# Surrogate-model predictions for possibly hypothetical materials

Calculations on SmNiGe [P4/nmm, #129] with ML-DFT (r2SCAN) (remark: 4f moments left out) yield a largest atomic moment of 0.164 μB.
Calculations on CaNi4SbAs2 [P4/mmm, #123] with ML-DFT (r2SCAN) yield an interband ε2 (3 eV) of 8.5.
With ML-r2SCAN+rVV10 shifted to the HSE06 gap, we obtain for K2CdGeTe4 [I-42m, #121] an onset of direct absorption at 1 per μm of 2.02 eV.
With ML-DFT (r2SCAN), we obtain for NiIr4Ga3 [R3m, #160] a reflectance (dip in reflectance) of 49.2 %.
Calculations on Lu21CuHgOs7 [Pnma, #62] with ML-DFT (r2SCAN) yield a size of the spin polarisation at Fermi level of 3.8 %.
Calculations on Sr2LaSbS2 [Pnma] with ML-r2SCAN+rVV10 yield a longitudinal sound speed of 4.49 km/s.
With ML-r2SCAN shifted to the HSE06 gap, we obtain for La4MnOSe6 [P63mc, #186] an onset of direct absorption at 10 per μm of 3.24 eV.
With ML-DFT (r2SCAN), we obtain for SrLaSi5NiW5 [Cmcm, #63] a resistivity times mean free path along best axis of 18.5 ×10⁻¹⁶ Ω m².
Calculations on BiPtTeO6 [P-31c, #163] with ML-DFT (r2SCAN) yield a mean interband ε2 from 800 to 2500 nm of 4.9.
With ML-r2SCAN + spin-orbit coupling, we obtain for PbScO3Cl [Pnma, #62] a valence spin splitting coefficient α of 0.0000 eV Å.
With ML-DFT (r2SCAN), we obtain for Ni5GeSi2 [I4/mcm, #140] a highest plasma frequency of 3.96 eV.
With ML-DFT (r2SCAN), we obtain for Ho2Pt [Pnma, #62] a rms Fermi velocity of 2.67 ×10⁵ m/s.
Calculations on Nd3Mn3O7 [C2/c, #15] with ML-DFT (r2SCAN) (remark: 4f moments left out) yield a largest atomic moment of 4.0 μB.
Calculations on HfGe3Pd2 [Cmcm] with ML-DFT (r2SCAN) yield an interband ε2 (1.5 eV) of 31.9.
Calculations on MgTiAs2O8 [Cmm2, #35] with ML-DFT (r2SCAN) yield a reflectance below the gap of 0.131.
With ML-r2SCAN+U, we obtain for K4CuMo4O15 [P-3, #147] (evaluated at temperature T = 300 K) a lattice thermal diffusivity of 0.42 mm²/s.
With ML-DFT (r2SCAN), we obtain for Ba4ScIn5 [P4/mmm, #123] a reflectance (650 nm) of 57.8 %.
Calculations on the Sb(0001)–ScPO4(100) interface with ML-r2SCAN+rVV10 (remark: this method failed a lab check) yield a work of adhesion (at most twice the metal's surface energy) of 0.279 J/m².
Calculations on V(110) [Im-3m]/LaSe(100) [Fm-3m], fit 2 with ML-r2SCAN+rVV10 yield a contact potential of 2.62 eV.
With ML-r2SCAN+rVV10 and r2SCAN, we obtain for MgCl2 [Ibam, #72] an electron polaron binding of 80 meV.
Calculations on Ag2Te5Pb5Au3 [P3m1] with ML-DFT (r2SCAN) yield a states at Fermi level with spin-orbit coupling of 0.245 per eV per atom.
Calculations on BiAsSe3 [Pnma, #62] with ML-r2SCAN+rVV10 and r2SCAN yield an electron Frohlich coupling of 0.67.
Calculations on BaY8Mg3Ni [Pnma, #62] with ML-DFT (r2SCAN) yield a reflectance (450 nm) of 50.6 %.
Calculations on ordered Na0.5Rb0.5C2N3 [C2/c, #15] with ML-r2SCAN + spin-orbit coupling yield a valence spin splitting of 0.00 meV.
Calculations on K2YGaTe8 [P4/nbm, #125] with ML-r2SCAN + spin-orbit coupling yield a conduction spin splitting of 0.0 meV.
Calculations on Ca3MgMn [Cmcm, #63] with ML-DFT (r2SCAN) yield a plasmonic quality −ε1/ε2 at 633 nm of 1.14.
With ML-DFT (r2SCAN), we obtain for La4Zn5P [P2/m, #10] a volume of 24.8 Å³/atom.
Calculations on TlZn12Cd4Ga3Te20 [R-3m, #166] with ML-DFT (r2SCAN) yield a reflectance (550 nm) of 31.7 %.
With ML-DFT (r2SCAN), we obtain for YTi6Pd9Au5 [R3m] a reflectance (dip in reflectance) of 47.1 %.
With ML-r2SCAN+rVV10 shifted to the HSE06 gap, we obtain for ordered Hg0.5Mg0.5Te [P3m1, #156] an onset of direct absorption at 10 per μm of 2.34 eV.
With ML-DFT (r2SCAN), we obtain for HfCoCu4Ca2 [P4/mmm, #123] an interband ε2 (3 eV) of 9.0.
Calculations on Ba4FeSbO8 [P21/c, #14] with ML-r2SCAN+U yield an electron density of states mass of 7.2 m_e.